These calculated values have been blurred a little, so none is exact

According to approximate HSE06, N replacing an O atom beside Mg in place of one Hf atom in monoclinic HfO2 has a binding energy (positive if they attract) (between neutral defects) of 3.56 eV.
According to approximate HSE06, the nearest-neighbour configuration of the Ca-on-Ga substitution and the Zn_Ga substitutional defect in β-Ga2O3 (remark: the host may rearrange around Ca_Ga–Zn_Ga(+1)) has a +1/0 level, VBM-referenced of -0.05 eV.
According to approximate HSE06, B on Si's site next to a vacancy of Ge in SiGe, ordered as zinc blende (the real alloy is random) (remark: B_Si–v_Ge(+1) can rearrange into a lower defect; B_Si–v_Ge(0) can rearrange into a lower defect; at or just beyond a band edge in HSE06) has a transition level above valence band (+1/0) of 0.13 eV.
According to approximate HSE06, one Ga atom in place of a host Al atom adjacent to a single Ca atom replacing Al in wurtzite AlN (P63mc) has a ε(0/-1) − E_V of 0.96 eV.
At the approximate HSE06 level, the 1NN complex of a vacant Ge site with As at a site normally held by Ge in diamond-cubic Ge (Fd-3m) shows a binding energy of the -3 complex of 1 eV.
According to approximate r2SCAN, the interstitial As atom in charge state +3 in garnet Y3Al5O12 has a kinetic barrier to long-range diffusion (along [1 1 1]) of 0.61 eV.
At the approximate HSE06 level, a complex of the Ti_Zr substitutional defect and substitutional La on the Zr site at nearest-neighbour separation in monoclinic ZrO2 (remark: the host may rearrange around La_Zr–Ti_Zr(+1); the host may rearrange around La_Zr–Ti_Zr(+2)) shows an energy of the +2/+1 transition above the valence band top of -0.08 eV.
According to approximate r2SCAN, the -3 state of the Y_La–V_La complex in hexagonal La2O3 has a kinetic barrier to long-range diffusion (within the (0 0 1) plane) of 2.02 eV.
According to approximate r2SCAN, Ag_Ta–V_Ta pair in TaN (P-6m2) (WC-type) has an activation energy for migration (within the (0 0 1) plane) of 3 eV.
At the approximate HSE06 level, a missing Hf atom in Hf0.5Zr0.5O2 in hafnia's polar orthorhombic form, with Hf and Zr in alternate (001) planes (remark: v_Hf(0) can rearrange into a lower defect; the host may rearrange around v_Hf(0); the host may rearrange around v_Hf(-1); v_Hf can rearrange into a lower defect) shows a transition level above valence band (0/-1) of 1.57 eV.
According to approximate HSE06, the nearest-neighbour configuration of a single Hf atom replacing In and N at a site normally held by O in bixbyite In2O3 (remark: Hf_In–N_O(+5) has rearranged away from the named sites; Hf_In–N_O(+5) may not be converged; Hf_In–N_O(+3) has rearranged away from the named sites) has a transition level above valence band (+5/+3) of 1.06 eV.
At the approximate HSE06 level, the nearest-neighbour configuration of a single Sc atom replacing Ga and F at an interstitial site in wurtzite GaN (remark: Sc_Ga–F_i(+1) can rearrange into a lower defect; Sc_Ga–F_i can rearrange into a lower defect; the host may rearrange around Sc_Ga–F_i(+1)) shows a transition level above valence band (+1/-1) of 1.01 eV.
According to approximate HSE06, the nearest-neighbour configuration of the C-on-Si substitution and one Sc atom in place of a host Si atom in 4H-SiC has an equilibrium binding energy at the conduction band's bottom of 0.05 eV.
At the approximate HSE06 level, interstitial H beside a missing B atom in bulk hexagonal BN shows a thermodynamic charge transition level (-1/-2) from the valence band of 3.54 eV.
According to approximate HSE06, a vacancy of Si next to a vacancy of Si in Si-I has a +1/0 level below the conduction band minimum of 0.96 eV.
At the approximate HSE06 level, the Sc_Mg-Ti_Mg pair in MgO (Fm-3m) shows a complex binding energy with E_F at the conduction band's bottom of 1.09 eV.
At the approximate r2SCAN level, Pd(i) [0] in cuprite Cu2O shows a long-range migration barrier (in all three dimensions) of 0.54 eV.
According to approximate r2SCAN, Ag_Ru + V_Ru complex in Ru (hcp) has a rate-limiting migration barrier (in all three dimensions) of 2.64 eV.
According to approximate r2SCAN, migration of interstitial Ge in Al2O3 (C2/m) (θ-phase, charge +4) (remark: In r2SCAN a form with the displaced host atom further from the guest, or the host further rearranged, lies up to 0.2 eV below the lowest compact form) has a long-range migration barrier (along [0 1 0]) of 1.71 eV.
At the approximate DFT-r2SCAN level, diffusion of interstitial vanadium in zinc blende boron arsenide (q=0, unpaired electrons: 1) (remark: If the spin changes on the way, to 3 unpaired electrons, the barrier in r2SCAN could be as low as 2.75 eV; If the spin changes on the way, to 3 unpaired electrons, the barrier in HSE06 could be as low as 2.60 eV) shows an Em (3D) of 2.92 eV.
At the approximate r2SCAN level, Co atom at an interstitial site in charge state +1 in ZnS (F-43m) (zinc-blende, unpaired electrons: 2) shows a migration barrier (in all three dimensions) of 0.58 eV.
At the approximate HSE06 level, a complex of interstitial F and substitutional Zr on the Si site at nearest-neighbour separation in quartz (SiO2) (P3221) (remark: Zr_Si–F_i(+1) can rearrange into a lower defect; Zr_Si–F_i can rearrange into a lower defect; the host may rearrange around Zr_Si–F_i(+1); F_i(+1) can rearrange into a lower defect; F_i can rearrange into a lower defect) shows an energy gain upon Zr_Si(0) + F_i(+1) → Zr_Si–F_i(+1) of 0.34 eV.
According to approximate HSE06, a nearest-neighbor pair of interstitial hydrogen and fluorine replacing an oxygen atom in wurtzite BeO (P63mc) has a thermodynamic charge transition level (0/-2) from the valence band of 8.33 eV.
According to approximate HSE06, Si occupying one Al site directly beside substitutional Sr on the La site in rhombohedral LaAlO3 has a Fermi-level-dependent binding energy at the conduction band's bottom of -0.16 eV.